Neural-network predictions for materials that may not exist (not simulated directly).

We ran ML-DFT (r2SCAN) on the (111) surface of PaPt2In (Pnma) and found that its adsorption energy of H by r2SCAN is -0.49 eV.

When Ca₇GaSn₁₉Pt₃₅ (P-3m1) is calculated with ML-DFT (r2SCAN), the plasma frequency is 3.00 eV.

We ran an ML model of a learned potential on 52.9SiO₂–25Ta₂O₅–22.1Al₂O₃ glass (mol%) and found that its density is 4.09 g/cm³.

When a film of cubic LaMg(110) on CaFe2O4-type SrIn₂O₄(001) is calculated with ML-r²SCAN+rVV10 with HSE06 band edges (remark: this method failed a lab check), the electron barrier is -0.25 eV.

When Sr₃Pt₄Cu₄ (I-43m) is calculated with ML-DFT (r2SCAN), the plasma frequency is 2.45 eV.

When K₄PoO₄ (R-3) is calculated with ML-DFT (r2SCAN), the mean electron mass is 3.5 m_e.

When Cs2AgBiF6 (Fm-3m) is calculated with ML-DFT (r2SCAN), the mean electron mass is 0.86 m_e.

When Pm-3m BaNbO3(100) on R-3m Bi2Te3(0001) is calculated with ML-r²SCAN+rVV10 (remark: this method failed a lab check), the work of separation is 0.86 J/m².